Surrogate-model predictions

Formula & Theory & Work of separation [J/m²] \\
\hline
ScF$_3$(100) grown on Bi$_2$OS$_2$(001) & surrogate r2SCAN+rVV10 & 0.48 \\